These calculated values have been blurred a little, so none is exact.

For the conduction band offset ΔEc (positive if lower in Al0.1875Ga0.8125As0.375Sb0.625) of the Al0.1875Ga0.8125As0.375Sb0.625/GaSb heterojunction, pseudomorphic on GaSb(001), approximate HSE06 + spin-orbit coupling yields 0.60 eV.
In the approximate r2SCAN description of gallium interstitial migration in wurtzite BeO (P6_3mc, singly positive), the Em (3D, upper bound) is about 2.1 eV.
For the grain boundary segregation free energy for the Sc impurity in Cu at T = 850 K, the approximate r2SCAN value is -0.90 eV.
System: the sodium interstitial defect at the interface formed by Si0.5Ge0.5 on the (001) face of germanium (1.55×10¹⁴ cm⁻²) (remark: the alloy is an ordered stand-in); functional: approximate r2SCAN; E_rel of an interstitial in the Si0.5Ge0.5 interior vs. the main interface site: 0.05 eV.
Note that the approximate PBE0 binding energy (positive if bound) for N(O)^+3 + Si(Sc)^+1 -> (N(O)–Si(Sc))^+4 for the silicon–nitrogen complex (Si(Sc)–N(O)) in cubic Sc2O3 is 1.33 eV.
If you need the migration barrier for 3D diffusion for diffusion of the Al(Si)-V(Si) complex in 3C-SiC (F-43m, singly negative) (remark: The program warned of excitonic_instability at the lowest form or on the highest hop, so an electronic state may not be the lowest; At the highest saddle the closed shell isn't the lowest electronic state; If the spin changes on the way, to 2 unpaired electrons, the barrier in r2SCAN could be as low as 4.79 eV; If the spin changes on the way, to 2 unpaired electrons, the barrier in HSE06 could be as low as 5.42 eV), approximate r2SCAN gives 5.4 eV.
